A fitted model's guesses for possibly hypothetical materials:

When the (012) CaBiO(CO3)F surface (space group Pcca) is calculated with ML-DFT-r2SCAN, the predicted gap at face is 3.33 eV.
We ran ML-r2SCAN+rVV10 on the (01-15) surface of Rb3Au3In2 (space group R-3m) and found that its predicted gap at face is 0.57 eV.
When the (10-11) facet of yttrium oxyfluoride (YOF) (space group R-3m) is calculated with ML-DFT-r2SCAN, the predicted gap at face is 5.32 eV.
When the (010) Ca3GaSb3 surface (space group Pnma) is calculated with ML-r2SCAN+rVV10, the predicted gap at face is 0.27 eV.
We ran ML-DFT-r2SCAN on the (010) RbAsO3 surface (space group Pbcm) and found that its predicted gap at face is 3.92 eV.
When the (0001) Ca5In2O6 surface (space group R-3m) is calculated with ML-DFT-r2SCAN, the predicted gap at face is 1.21 eV.
We ran ML-DFT-r2SCAN on the (110) Ca3Al4O9 surface (space group Cmm2) and found that its predicted gap at face is 3.28 eV.
When the (001) Rb3MnF7 surface (space group P4/mbm) is calculated with ML-r2SCAN+U, the predicted gap at face is 2.71 eV.
We ran ML-r2SCAN+rVV10 on the (100) ordered Cs0.5K1.5Sr3NdAlS7 surface (space group P21) (remark: 4f levels left out) and found that its predicted gap at face is 2.61 eV.
We ran ML-DFT-r2SCAN on the (10-1) facet of molybdic oxide (MoO3) (space group P21/m) and found that its predicted gap at face is 2.23 eV.
We ran ML-DFT-r2SCAN on the (100) facet of indium(III) fluoride (InF3) (space group Pm-3m) and found that its predicted gap at face is 3.52 eV.
We ran ML-r2SCAN+rVV10 on the (010) AgAuTeSe surface (space group Cc) and found that its predicted gap at face is 0.29 eV.
We ran ML-DFT-r2SCAN on the (010) BaNa4S2O9 surface (space group P21/c) and found that its predicted gap at face is 4.69 eV.
We ran ML-DFT-r2SCAN on the (0001) Ca2Zr7O16 surface (space group R-3) and found that its predicted gap at face is 4.28 eV.
We ran ML-r2SCAN+U on the (0001) surface of VInCrF6 (space group P312) and found that its predicted gap at face is 1.57 eV.
We ran ML-r2SCAN+rVV10 on the (010) C16H13IN2S surface (space group P-1) and found that its predicted gap at face is 2.56 eV.
We ran ML-r2SCAN+rVV10 on the (110) surface of RaAl2S4 (space group P4/nbm) and found that its predicted gap at face is 3.65 eV.
When the (101) Ge2SnO6 surface (space group P42/mnm) is calculated with ML-r2SCAN+U, the predicted gap at face is 1.87 eV.
We ran ML-DFT-r2SCAN on the (010) surface of Be6Zn4Ge5O20 (space group C2/m) and found that its predicted gap at face is 3.05 eV.
When the (0001) Fe3MoO6 surface (space group R-3) is calculated with ML-r2SCAN+U, the predicted gap at face is 0.87 eV.
When the (01-12) Ba3Ta2O8 surface (space group R-3m) is calculated with ML-DFT-r2SCAN, the predicted gap at face is 4.58 eV.
We ran ML-DFT-r2SCAN on the (110) facet of strontium diphosphate (Sr2P2O7) (space group P21/c) and found that its predicted gap at face is 5.05 eV.
When the (10-10) ordered NaBa0.5Ca0.5PO4 surface (space group P-3) is calculated with ML-DFT-r2SCAN, the predicted gap at face is 4.13 eV.
When the (100) surface of ThNBr (space group P4/nmm) is calculated with ML-r2SCAN+rVV10, the predicted gap at face is 2.86 eV.